According to ML-r2SCAN+D3, non-crystalline Si<sub>10</sub>Sb<sub>7</sub>Se<sub>83</sub> (remark: a learned potential made the glass) has a predicted bandgap energy with band tails omitted of 1.57 eV.
According to ML-r2SCAN+rVV10, amorphous Al67La33 oxynitride with 47% N (remark: a learned potential made the glass) has a modulus of elasticity in tension of 123 GPa.
At the ML-r2SCAN+rVV10 level, amorphous Sb25Sn52Te23 (remark: a learned potential made the glass) shows an E<sub>form</sub> of 0.03 eV atom⁻¹.
According to ML-r2SCAN+rVV10 with HSE06 band edges, Pm-3m TmTl(110) on Pnma BiF3(010) (remark: this method failed a lab check; 4f levels left out) has a Φ<sub>Bn</sub> of 1.28 eV.